Approximate values from a learned model for materials that may not exist:

We ran ML-r2SCAN on Y3RuCu2 (P4/mmm) and found that its cohesive energy is 4.7 eV/atom.
When Cs3Rb3ZrH6Pt2 (P1) is calculated with ML-r2SCAN+rVV10, the distance to the next conduction band is 0.4 eV.
When CaHf2Pt3 (P4/mmm) is calculated with ML-r2SCAN, the resistivity times mean free path is 12 ×10⁻¹⁶ Ω m².
We ran ML-r2SCAN on a neutral vacancy on the Ag sublattice in TaAg2Cu (Pmn2_1) and found that its change of the net moment by a vacancy is 0.00 μB.
We ran ML-r2SCAN on a (001) slab of LiMgAs (P4/nmm) and found that its estimated gap at face is 1.8 eV.
When cubic Bi4Si3O12 (110)/zinc-blende AlSb (110) is calculated with ML-r2SCAN+rVV10 with HSE06 band edges, the conduction offset (film less substrate) is 0.7 eV.
When Rb3Ni2CdF9 (P-3m1) is calculated with ML-r2SCAN, the r2SCAN gap without the coupling is 4.2 eV.
When CuC2O4·3H2O (Pcca) (absolute temperature 300 K) is calculated with ML-r2SCAN+U, the lattice thermal conductivity is 2.3 W/(m K).